Estimates, from a fitted model

ML-estimated static dielectric constant:
TmAg3S3O12: 9.8
SrCa<sub>3</sub>O<sub>4</sub>: 13.2
CuNiO<sub>2</sub>: 10.6
Mg<sub>3</sub>Sm<sub>6</sub>Ru<sub>2</sub>Ir<sub>3</sub>O<sub>22</sub>: 17.5
Ti<sub>0.25</sub>Zr<sub>0.25</sub>Hf<sub>0.0625</sub>Si<sub>0.1875</sub>Sn<sub>0.25</sub>O<sub>2</sub>: 21.0
Fe<sub>1.6</sub>Si<sub>1.4</sub>O<sub>4</sub>: 8.4
SrZrGe<sub>3</sub>O<sub>9</sub>: 9.9
Cd<sub>2</sub>Si: 22.8
Hf<sub>3</sub>GeO<sub>8</sub>: 18.9
Ge<sub>2</sub>W<sub>4</sub>Br<sub>2</sub>S<sub>11</sub>: 9.7
LaScS<sub>3</sub>: 22.9
KYTa<sub>2</sub>Ag<sub>6</sub>S<sub>10</sub>: 10.3
Ti<sub>0.25</sub>Zr<sub>0.2425</sub>Ta<sub>0.0075</sub>Hf<sub>0.25</sub>Si<sub>0.25</sub>O<sub>2</sub>: 19.3
TeSO5: 17.8
Sr2GdTaO6 [I4/m]: 29.3
CdEu<sub>4</sub>O<sub>7</sub>: 17.8
Al0.16CaCo0.8648Mn0.0552O6Si1.92: 8.4
SrSi<sub>2</sub>O<sub>5</sub>: 8.6
YbGdO<sub>3</sub>: 20.8
KTiB2SN3: 13.5
DyTiNbO6: 27.0
KNaGdPO<sub>5</sub>: 10.3
SbC<sub>6</sub>F<sub>15</sub>: 4.86
Li<sub>2</sub>Mo<sub>2</sub>O<sub>7</sub>: 9.3
In<sub>2</sub>SiGe<sub>2</sub>PbO<sub>10</sub>: 18.1
MnICl: 6.7
Cs<sub>2</sub>Co<sub>2</sub>Te<sub>2</sub>S: 9.0
NaTa<sub>0.3</sub>Nb<sub>0.7</sub>O<sub>3</sub> [Pbcm, #57]: 77